Properties predicted by machine learning for known or invented materials:

Task: estimate the ML-r²SCAN result for ZrNiRhIr (Pmmm).
Answer: longitudinal wave velocity 5.46 km s⁻¹

Q: What does ML-r²SCAN give for Ni2PtZnAl6 (P4mm)?
A: The longitudinal wave velocity is 5.98 km s⁻¹.